Predictions of a model fitted to DFT (not calculations):

Task: estimate the ML-r²SCAN+U result for the Hf<sub>3</sub>C<sub>2</sub>O<sub>2</sub>(10-11) surface [R-3m].
Answer: surface energy 1.73 J/m²

Q: What does ML-r²SCAN give for Al<sub>7</sub>In<sub>4</sub>Co<sub>4</sub>Bi [P-3m1]?
A: The formation energy is -0.15 eV per atom.

Task: estimate the ML-r²SCAN+rVV10 with HSE06 band edges result for O on Se's site in RbBSe3 [P21/c] (remark: further charges may be stable).
Answer: transition level above valence band (0/-1) 1.98 eV

Q: What does ML-r²SCAN give for the BaPdIn<sub>2</sub>(100) surface [Cmcm]?
A: The surface energy is 0.83 J/m².

Q: What does ML-r²SCAN+U give for KCoGaF<sub>6</sub> [P-31c]?
A: The electron effective mass is 22.6 electron masses.

Task: estimate the ML-r²SCAN+rVV10 result for Hf<sub>2</sub>GaC [P6<sub>3</sub>/mmc].
Answer: shear modulus 114 GPa

Task: estimate the ML model of a learned potential result for glassy 39.9La<sub>2</sub>O<sub>3</sub>–46.2SiO<sub>2</sub>–14TiO<sub>2</sub> (mol%).
Answer: density 4.98 g/cm³

Task: estimate the ML-r²SCAN+rVV10 result for the rhombohedral BaTiO<sub>3</sub> (11-20)/SiB<sub>3</sub> (010) interface (remark: this method failed a lab check).
Answer: work of separation 1.95 J/m²

Task: estimate the ML-r²SCAN result for the FeBa<sub>2</sub>Si(112) surface [I4/mmm].
Answer: adsorption energy of H by r2SCAN -0.73 eV

Task: estimate the ML-r²SCAN result for Dy<sub>3</sub>Ga<sub>5</sub>O<sub>12</sub> garnet.
Answer: electronic permittivity by r2SCAN 3.85

Task: estimate the ML-r²SCAN+rVV10 with HSE06 band edges result for a N-on-S substitution in Mg<sub>4</sub>Zn<sub>4</sub>TeS<sub>7</sub> [F-43m] (remark: further charges may be stable).
Answer: transition level above valence band (0/-1) 0.44 eV

Task: estimate the ML-HSE06+SOC result for CdS0.25Te0.75/Zn0.125Cd0.875Se0.25Te0.75 on CdTe(001) (remark: this method failed a lab check).
Answer: hole barrier from the first layer into the second -0.03 eV

Q: What does ML-r²SCAN+rVV10 give for glassy 30.7Ta<sub>2</sub>O<sub>5</sub>–35.3TiO<sub>2</sub>–34ZrO<sub>2</sub> (mol%) (remark: a learned potential made the glass)?
A: The density is 6.34 g/cm³.

Task: estimate the ML-r²SCAN result for Ta<sub>13</sub>V<sub>3</sub>Mo<sub>3</sub>PdW<sub>2</sub> [P-4m2].
Answer: bulk modulus 222 GPa

Task: estimate the ML-HSE06 result for P17H15N2O2 [Cc].
Answer: estimated band gap 3.27 eV

Task: estimate the ML model of the study of adsorption in HSE06+D4 (starting from r²SCAN+rVV10's structures) result for the DyCdIn(11-21) surface [P-62m].
Answer: adsorption energy of H by HSE06+D4 -0.91 eV